# Output of a DFT surrogate for real and hypothetical materials

Compound, Method, Remark, Unrelaxed W_sep [J m-2]
"crystalline NbCd/HfO2 stack, interfacial oxygen 2 nm⁻²", ML-r2SCAN, a learned potential made the glass, 2.69
"crystalline Ir3Ca/ZrO2 stack, interfacial oxygen 2 nm⁻²", ML-r2SCAN, a learned potential made the glass, 3.20
Zr3Ta on amorphous HfO2, ML-r2SCAN, a learned potential made the glass, 3.68
PtNb/ZrO2 stack, ML-r2SCAN, a learned potential made the glass, 3.13
crystalline NbNi/Al2O3 stack, ML-r2SCAN, a learned potential made the glass, 2.94
crystalline Mo3Re/HfO2 stack, ML-r2SCAN, a learned potential made the glass, 2.63
crystalline NbZrN2/SiO2 stack, ML-r2SCAN, a learned potential made the glass, 0.79
Zn3Cu/Al2O3 stack, ML-r2SCAN, a learned potential made the glass, 0.75
AuTi/SiO2 stack, ML-r2SCAN, a learned potential made the glass, 1.14
crystalline Mo3Tl/Al2O3 stack, ML-r2SCAN, a learned potential made the glass, 1.32
crystalline Ca3V on amorphous ZrO2, ML-r2SCAN, a learned potential made the glass, 3.83
AlRu/Al2O3 stack, ML-r2SCAN, a learned potential made the glass, 1.95
crystalline Pt3Ru on amorphous Al2O3, ML-r2SCAN, a learned potential made the glass, 1.27
largely disordered LuW on amorphous ZrO2, ML-r2SCAN, a learned potential made the glass, 4.92
Hf on amorphous SiO2, ML-r2SCAN, a learned potential made the glass, 3.22
RuZr on amorphous HfSiO4, ML-r2SCAN, a learned potential made the glass, 2.27